Estimates for ideal, clean interfaces

compound  method  remark  interface separation energy [J/m^2]
film of MgCu2(110) [Fd-3m] on RbLuS2(10-14) [R-3m]  ML-estimated r2SCAN+rVV10  this method failed a lab check: work of separation  1.04